{"compound": "Ta5Co9Si24Ni3C4", "space_group": "Pm-3m, no. 221", "method": "ML-r2SCAN", "Q_LSP (−ε′/ε″) at 633 nm": 0.00}